Formula; Symmetry; Case; Method; Result
C₁₀H₆Br₄CuF₂O₂; P-1; -; ML-HSE06; estimated smallest direct band-gap energy E_g,dir 3.45 eV
Nb15V3FeCu2Rh3; Pmmn; -; ML-r2SCAN; real part of the dielectric function at 633 nm -7.7
Ca₂IrAgN; P4/mmm; -; ML-r2SCAN; electrical resistivity times electron mean free path (ρ·λ) for transport along the best axis 8.0 ×10⁻¹⁶ Ω m²
nitrogen; Fd-3m; (111) surface; ML-r2SCAN; estimated electronic band gap of the surface 4.85 eV